Estimates, from a fitted model

# ML-estimated a-axis lattice constant [nm]; ML-estimated heat of formation [eV atom⁻¹]
I4Sc (space group P63/mmc), 0.750, -1.18
GdB2Pt2C (space group I4/mmm), 0.3742, -0.63
Cs3H5Pd (space group P4/mbm), 0.803, -0.34
FeGeZn (space group P4/nmm), 0.3833, -0.10
SrGa3Au (space group I4mm), 0.4428, -0.53
Rb2WF6 (space group Fm-3m), 0.716, -2.90
LaI3O6 (space group R-3c), 0.951, -1.36
Fe0.15Bi1.98Sb0.02Se3 (space group R-3m), 0.4344, -0.31
KTb (space group Pm-3m), 0.4754, 0.17
CaYb3S (space group Pm-3m), 0.5103, -1.02
CaCr2As2 (space group I4/mmm), 0.3908, -0.60
SrPtF6 (space group Fm-3m), 0.767, -2.52
BiCu3(RuO3)4 (space group Im-3), 0.762, -1.06
TaTlO4 (space group I4_1/a), 0.5141, -2.15
Dy0.92Tb0.08 (space group Fm-3m), 0.699, -0.06
Ag6.44Cu0.56PS6 (space group P213), 1.080, -0.22